compound	symmetry	theory	shear modulus of elasticity [GPa]
Ag₂GaAlS₄ (silver gallium aluminum sulfide)	I-42m	ML-r²SCAN	20.4
La₂BeGeO₆	C2	ML-r²SCAN	62
Ir₃Ga₃Al intermetallic	R3m	ML-r²SCAN	71
Mn2CoMgN	P4/mmm	ML-r²SCAN	81
Rb3ZnF6	I4/m	ML-r²SCAN	12.6
LaO(NO₃)	Pcca	ML-r2SCAN+D4	30.7
Fe₂Co₅Ga intermetallic	P4/mmm	ML-r²SCAN	98
La₈Er₄Au₃Se₃S₆	Cm	ML-r2SCAN+rVV10	36.1
Ta₃AsSe₃	P6₃/m	ML-PBEsol	57
Sc₅In₅Co₃Ir₅Ru₂	I4mm	ML-r²SCAN	76
K₃Na₆Li₃Cd₂Cl₁₆	P-6	ML-r²SCAN	11.7
ZnSi₈O₁₄	Pbam	ML-r²SCAN	37.8